Ac2ZnSi2NiP4O19 (space group P2_1) by ML-HSE06 hybrid DFT -> estimated band gap 5.59 eV
Ag2Ga2Te3S (space group C2) by ML-HSE06 hybrid DFT -> estimated band gap 1.44 eV